## NaSr2TcN4 [Pmn21]
ML-r²SCAN results
energy separation to the next conduction band: 0.04 eV

## Ge5H15NO6P2 [P-1]
ML-r²SCAN+rVV10 results
energy separation to the next conduction band: 0.22 eV

## Ga4H4Al2Br6N2 [P2_1/c]
ML-r²SCAN+rVV10 results
energy separation to the next conduction band: 0.02 eV

## Sn3O4F4 [P2_1/c]
ML-r²SCAN+rVV10 results
energy separation to the next conduction band: 1.79 eV